Estimates, from a fitted model

# ML-estimated band gap [electron-volts]; ML-estimated incompressibility [GPa]; ML-estimated energy of formation [eV/atom]
K3Eu0.25Y0.75F6 | 5.00 34.0 -3.54
Ag0.75Na0.25CuPtO4 | 0.91 149 -0.67
KTbTe4 | 0.92 30.3 -1.06
Sr2Sc2Si4O13 | 6.62 119 -3.47
Cs6BiTe4Cl | 1.75 13.1 -1.23
KBTe5O12 | 3.65 38.9 -1.44
Cr5PbW8O26 | 1.15 192 -2.16
RbIn3Se5 | 2.09 20.2 -0.83
Sb2S0.5Se2.5 [Pnma] | 1.19 29.7 -0.26
GaSbSe0.3 | 0.73 50 -0.30
Mn12Ge17(B4O29)2 | 3.86 128 -2.17
K3C | 1.92 11.0 0.19
Lu2Se3 | 2.41 55 -2.02
Ag0.95Cu0.05Br | 2.56 37.1 -0.51
MnTa1.7Nb0.3O6 | 2.78 167 -2.88
Cd0.69Mg0.06In2.1Ag0.2Te4 | 0.92 28.0 -0.42
Bi2InClO4 | 2.40 75 -1.51
Y0.6Tb0.4VO4 | 3.56 129 -3.18
Sn0.87Mg0.13O2 | 4.03 201 -2.05
InFe0.7Co0.3O3 | 1.80 185 -1.76
KHgAsO4 | 3.26 50.0 -1.44
Ta0.1Hf0.9N0.5O1.5 | 3.09 210 -3.15
IrPS4 | 1.77 34.5 -0.40
Sr3AlS4F | 4.05 56 -2.46
Pb0.92Ba0.08TiO3 | 3.62 77 -2.58
ErAs5Se4S6 | 1.62 21.7 -0.43
Y7TmO12 | 5.63 148 -3.94
As0.04Sb1.96S3 | 1.71 26.8 -0.28
Ba2TiSe2S2 [I4/mmm] | 0.90 47.3 -2.00
RbSbSeI2 | 1.61 14.6 -0.78
H9RhN3Br0.15Cl2.85 | 2.66 19.9 -0.51
K0.2Rb0.8Zn2BCl2O3 | 6.28 26.6 -2.10